Neural-network predictions (not simulated directly):

Formula & System & Method & Remark & Result \\
\hline
amorphous Si$_{0.81}$Sr$_{0.19}$O$_{1.27}$N$_{0.36}$ & - & ML-r2SCAN with HSE06's shift & a learned potential made the glass; this method failed a lab check & estimated Tauc optical gap 5.6 eV \\
tetragonal platinum(II) sulfide & (100) face, from the bulk band edges & ML-r²SCAN & - & ionisation energy 5.8 eV \\